Surrogate-model predictions

According to surrogate r2SCAN+rVV10, hexagonal MoN (10-10) on a tetragonal Ba<sub>2</sub>SnO<sub>4</sub> (001) substrate (remark: this method failed a lab check: work of separation) has a work of separation (WoS) of 0.83 J m⁻². At the surrogate r2SCAN+rVV10 level, CuZn (110) in contact with scheelite-type LiYF<sub>4</sub> (112) (remark: this method failed a lab check: a work of adhesion's change between two substrates) shows an interfacial cleavage energy of 0.36 J m⁻².